Surrogate-model predictions

Q: What does ML-estimated HSE06 give for Cd on Hf's site next to interstitial H in monoclinic HfO2 in P21/c?
A: The association energy (> 0 is attractive) for (Cd_Hf–H_i) (q = +1) from Cd_Hf (q = 0) + H_i (q = +1) is 0.46 eV.

Task: estimate the ML-estimated HSE06 result for Al-site Li neighboring Al-site Sn (LiAl–SnAl) in 2H-AlN.
Answer: association energy (> 0 is attractive) for E_F at the VBM -0.17 eV

Task: estimate the ML-estimated HSE06 result for Al on In's site next to Mg on Ga's site in InGaZnO4 in P2/m (an ordered alloy).
Answer: association energy (> 0 is attractive) for neutral defects 0.2 eV

Task: estimate the ML-HSE06 result for Si on Al's site next to interstitial Cr in alpha-Al2O3 in R-3c (remark: shallow levels aren't counted).
Answer: triple donor level (+3/+2) above E_v 3.02 eV

Q: What does ML-predicted HSE06 give for Si-site B neighboring Si-site C (BSi–CSi) in β-Si3N4 (remark: shallow levels aren't counted)?
A: The triple acceptor level (−2/−3) above E_v is 4.65 eV.

Task: estimate the ML-r2SCAN result for Ga diffusing interstitially in α-quartz SiO2 in P3221 (charge state 0).
Answer: migration barrier 0.57 eV

Q: What does surrogate HSE06 give for Si-site Mg neighboring Cl at an interstitial site (Mg_Si–Cl_i) in 4H-SiC (remark: shallow levels aren't counted)?
A: The donor level (+1/0) above E_v is 0.48 eV.

Task: estimate the surrogate HSE06 result for a substitutional Si atom neighboring N at an interstitial site (Si_Ge–N_i) in diamond-cubic Ge in Fd-3m.
Answer: association energy (> 0 is attractive) for E_F at midgap 0.49 eV

Task: estimate the estimated HSE06 result for Ca on Si's site next to Na on Si's site in Si2N2O in Cmc21 (remark: shallow levels aren't counted).
Answer: transition level (−4/−5) above E_v 4.02 eV

Q: What does ML-predicted HSE06 give for Cu migration by the interstitial mechanism in BN in F-43m (zinc-blende, charge 0)?
A: The migration barrier is 0.52 eV.

Q: What does ML-estimated HSE06 give for N on As's site next to interstitial K in zinc-blende GaAs in F-43m?
A: The association energy (> 0 is attractive) for E_F at the CBM is 0.18 eV.

Q: What does ML-predicted HSE06 give for vacancy-assisted diffusion of substitutional La on Ga sites in β-Ga2O3 in C2/m (charge state -3)?
A: The migration barrier is 2.46 eV.

Task: estimate the ML-predicted HSE06 result for Al on Ga's site next to N on P's site in zinc-blende GaP in F-43m.
Answer: association energy (> 0 is attractive) for (Al_Ga–N_P) (q = 0) from Al_Ga (q = 0) + N_P (q = 0) 0.25 eV

Q: What does estimated HSE06 give for a substitutional Se atom neighboring a substitutional Sn atom (SeC–SnC) in diamond (C)?
A: The association energy (> 0 is attractive) for neutral defects is -0.98 eV.

Task: estimate the ML-estimated HSE06 result for Co at an interstitial site neighboring K at an interstitial site (Co_i–K_i) in monoclinic ZrO2 (remark: shallow levels aren't counted).
Answer: triple donor level (+3/+2) above E_v 2.46 eV

Task: estimate the ML-estimated HSE06 result for Bi on Si's site next to interstitial Li in diamond cubic Si in Fd-3m.
Answer: association energy (> 0 is attractive) for neutral defects 0.18 eV

Q: What does estimated HSE06 give for P on Zr's site next to S on O's site in HfZrO4 in Pc (an ordered alloy) (remark: shallow levels aren't counted)?
A: The transition level (+7/+5) above E_v is 0.86 eV.

Q: What does ML-predicted HSE06 give for Sr-site Mo neighboring an O vacancy (MoSr–VO) in tetragonal TiSrO3?
A: The association energy (> 0 is attractive) for neutral defects is 0.34 eV.

Task: estimate the estimated HSE06 result for In-site La neighboring an In vacancy (LaIn–VIn) in zincblende InP in F-43m.
Answer: association energy (> 0 is attractive) for neutral defects 0.54 eV

Task: estimate the ML-HSE06 result for Cl on S's site next to Sr on Mo's site in 2H-MoS2 in P63/mmc.
Answer: association energy (> 0 is attractive) for (Cl_S–Sr_Mo) (q = +1) from Cl_S (q = +1) + Sr_Mo (q = 0) 0.97 eV

Task: estimate the estimated HSE06 result for Ga-site Al neighboring Ga-site Ta (AlGa–TaGa) in wurtzite GaN (remark: shallow levels aren't counted).
Answer: donor level (+1/0) above E_v 2.98 eV

Task: estimate the ML-HSE06 result for Sc on Ce's site next to interstitial Li in ceria (CeO2) in Fm-3m.
Answer: association energy (> 0 is attractive) for neutral defects 3.36 eV

Q: What does ML-estimated HSE06 give for O-site S neighboring H at an interstitial site (S_O–H_i) in bixbyite In2O3 in Ia-3?
A: The association energy (> 0 is attractive) for (S_O–H_i) (q = +1) from S_O (q = 0) + H_i (q = +1) is 0.15 eV.

Task: estimate the ML-HSE06 result for Br on As's site next to I on As's site in cubic BAs (remark: shallow levels aren't counted).
Answer: transition level (+2/0) above E_v 1.39 eV